Surrogate-model predictions

crystal & theory & remark & work of separation W_sep [J m⁻²] \\
\hline
Pd4Se(100) [P-42_1c] deposited on Ca2SnO4(010) [Pbam] & surrogate r²SCAN+rVV10 & this method failed a lab check: work of separation & 1.71 \\
NiSb(10-11) [P6_3/mmc] deposited on TiSi2(111) [Fddd] & surrogate r²SCAN+rVV10 & - & 2.6 \\
P63/mmc MnAs(10-10) on Fd-3m C(111) & surrogate r²SCAN+rVV10 & this method failed a lab check: work of separation & 2.96 \\
Th(111) [Fm-3m] deposited on NiAl(110) [Pm-3m] & surrogate r²SCAN+rVV10 & - & 2.83 \\
Cu3Au(100) [Pm-3m] deposited on Pd4S(110) [P-42_1c] & surrogate r²SCAN+rVV10 & - & 3.47 \\
ZnFe2O4(100) [Fd-3m] deposited on As2O5(100) [P2_12_12_1] & surrogate r²SCAN+rVV10 & - & 1.68 \\
MoN(10-10) [P6_3mc] deposited on SrBi2Ta2O9(100) [Cmc2_1] & surrogate r²SCAN+rVV10 & this method failed a lab check: work of separation & 1.56 \\
I41/amd Sn(110) on P-6m2 WC(11-20) & surrogate r²SCAN+rVV10 & - & 2.68 \\
InTe(110) [Fm-3m] deposited on WN(10-10) [P-6m2] & surrogate r²SCAN+rVV10 & - & 0.63 \\
R-3m KSmS2(10-14) on F-43m AlSb(110) & surrogate r²SCAN+rVV10 & - & 0.54 \\
Sb2Te(0001) [P-3m1] deposited on Bi2Te2Se(0001) [R-3m] & surrogate r²SCAN+rVV10 & this method failed a lab check: work of separation & 0.36 \\
Au(111) [Fm-3m] deposited on ScNi2(100) [Fd-3m] & surrogate r²SCAN+rVV10 & - & 3.23 \\
MgMoN2(0001) [P6_3/mmc] deposited on ZnO(11-20) [P6_3mc] & surrogate r²SCAN+rVV10 & - & 2.29 \\
MnAl(001) [P4/mmm] deposited on Nb3Si(100) [P4_2/n] & surrogate r²SCAN+rVV10 & - & 4.08 \\
Cmcm LaRh(001) on Pna21 BiInO3(010) & surrogate r²SCAN+rVV10 & this method failed a lab check: work of separation & 2.18 \\
LaCuOSe(100) [P4/nmm] deposited on GaAs(110) [F-43m] & surrogate r²SCAN+rVV10 & - & 0.56 \\